amorphous B37Te36La16Ta11 oxide | ML-DFT (r2SCAN) (remark: a learned potential made the glass) | static dielectric constant: 14.4
amorphous Ta96Zr4 oxide | ML-DFT (r2SCAN) (remark: a learned potential made the glass) | static dielectric constant: 19.5